Machine-learning estimates, not calculations

{"compound": "R-3c Cr2O3(0001) on Fm-3m NaBr(100)", "method": "ML-predicted r2SCAN+rVV10", "work of separation [J/m²]": 0.8}